Within ML-r²SCAN, Fe2CoNiC (space group P4/mmm) is found to have a colour CIELAB (L*) of 76.0. Within ML-r²SCAN, V8Pt (space group I4/mmm) is found to have a reflectance (633 nm) of 60.7 %. Ca2Al4IrPdPt4 (space group Imm2) was studied in ML-r²SCAN, where its plasmonic quality −ε1/ε2 at 633 nm equals 0.42. LaRh2P (space group Cmcm) was studied in ML-r²SCAN, where its daylight through a 10 nm film equals 25.2 %. C12H8ClHf3OS (space group P-1) was studied in ML-r2SCAN+rVV10 shifted to the HSE06 gap, where its direct absorption at 589 nm equals 0.0 per μm. Within ML-r2SCAN+rVV10, Pd(001) on Nb2C(0001) (anti-CdI2 structure) (remark: this method failed a lab check) is found to have a work of adhesion (at most twice the metal's surface energy) of 4.08 J/m². BaY2Ga4 (space group Immm) was studied in ML-r²SCAN, where its interband ε2 (5 eV) equals 8.23. NaBiIn4S8 (space group R3m) (at a temperature of 300 K) was studied in ML-r²SCAN, where its lattice thermal conductivity in 100 nm grains equals 1.22 W/(m K). ZnCrN2 (space group I-42d) was studied in ML-r²SCAN, where its permittivity at 633 nm (ε1) equals 5.9. Within ML-r2SCAN+rVV10, C4H10Cd2I2N2 (space group C2/c) is found to have a density of 3.42 g/cm³. Within ML-r²SCAN, GdAl7In4O18 (space group Fmm2) is found to have a vibrational free energy (298 K) of 59 meV/atom. Within ML-r2SCAN shifted to the HSE06 gap, K3NdCr3O12 (space group C2/c) is found to have a Abbe number of 19.2. BaPt2InSn (space group P4/nmm) was studied in ML-r²SCAN, where its plasmonic quality −ε1/ε2 at 633 nm equals 0.64. Within ML-r²SCAN, NaB2PPdO8 (space group P-1) is found to have a vibrational free energy (298 K) of 82 meV/atom. Zr3PuN6 (space group P-1) was studied in ML-r²SCAN, where its distance to the next conduction band of its spin equals 0.12 eV. Within ML-r²SCAN, Y2Hf4Al3C3 (space group C2/c) is found to have a resistivity times mean free path along worst axis of 63 ×10⁻¹⁶ Ω m². Within ML-r²SCAN, Ti2CuAl (space group P4/mmm) is found to have a density of 5.09 g/cm³. Within ML-r2SCAN+rVV10 shifted to the HSE06 gap, RbYPuCl6 (space group P-31c) is found to have a direct absorption at 589 nm of 0.5 per μm. V2RhIr5 (space group Amm2) was studied in ML-r²SCAN, where its reflectance (633 nm) equals 65.0 %. Ti2TaO2N3 (space group Cmcm) was studied in ML-r²SCAN, where its mean longitudinal polar phonon equals 86.9 meV. Within ML-r2SCAN+rVV10, TbPO4(100) with a hexagonal Si3N4(10-10) overlayer is found to have an interface dipole of 1.21 eV. Cr7CoNi40 (space group C2/m) was studied in ML-r²SCAN, where its lead of parallel spins over the best other order equals -1 meV per magnetic atom. Within ML-r²SCAN, CaCuGa (space group P-62m) is found to have a states at the Fermi level of 0.456 per eV per atom. Within ML-r2SCAN+rVV10, CaGa2Se2S2 (space group P1) is found to have a density of 3.95 g/cm³. CaLaScO4 (space group I4mm) was studied in ML-r²SCAN, where its vibrational free energy (600 K) equals -76 meV/atom. Within ML-r2SCAN+rVV10, GeS(001) with a MgGeAs2(110) overlayer is found to have an interface dipole of 0.14 eV. Hf2Te3 (space group I-4m2) was studied in ML-r²SCAN, where its elastic constant (C33) equals 104 GPa. KSr12PrSe7S9 (space group P-1) (at a temperature of 300 K) was studied in ML-r2SCAN+rVV10, where its median free path (heat carriers) equals 34.6 nm. MoCo5 (space group P-62m) was studied in ML-r²SCAN, where its formation energy with spin-orbit coupling equals 0.15 eV/atom. Cs3PdH5 (space group Pc) was studied in ML-r2SCAN shifted to the HSE06 gap, where its onset of direct absorption at 10 per μm equals 3.93 eV. Within ML-r²SCAN, Sr2ZrIn6 (space group P6/mmm) is found to have a volume of 27.6 Å³ per atom. Ga3Mn2 (space group P4/mmm) was studied in ML-r²SCAN, where its interband ε2 (5 eV) equals 9.6.